At the ML-r2SCAN level, Ga3Ta (R-3m, #166) shows an interband ε2 (2 eV) of 26. At the ML-r2SCAN level, Li3IrBa8 (C222, #21) shows a resistivity times mean free path of 71 ×10⁻¹⁶ Ω m². According to ML-r2SCAN, AlGaSnRuO7 (I4/mmm) has a magnetisation of 0.00 T. According to ML-r2SCAN, MoPt6Cu (P4/mmm) has a unscreened plasma energy of free electrons of 3.9 eV. According to ML-r2SCAN, CoCa3C4 (Immm, #71) has a resistivity times mean free path along best axis of 25 ×10⁻¹⁶ Ω m². According to ML-r2SCAN+rVV10 and r2SCAN, Au3La3Sb4 (I-43d, #220) has a hole polaron mass of 1.2 m_e. According to ML-r2SCAN, PtIn6YSr2O9 (C222, #21) has a vibrational free energy (100 K) of 43 meV/atom. According to ML-HSE06 + spin-orbit coupling, Al0.625Ga0.375N/In0.1875Al0.6875Ga0.125N on GaN(0001) has an estimated second layer's gap of 3.7 eV. According to ML-HSE06, ZnV3YbO10 (I4_1/amd, #141) has a reflectance below the gap of 0.10. At the ML-r2SCAN level, La2CuSiPd2 (C2/m, #12) shows a least unscreened plasma energy over polarisations of 2.2 eV. According to ML-r2SCAN, Ca2MnBiO6 (P21/c) (at 300 K) has a four phonon percent of heat carrying phonons scattering of 10. According to ML-r2SCAN, IrRhW4 (C2/m, #12) has a log moment slope with log volume of 6.7.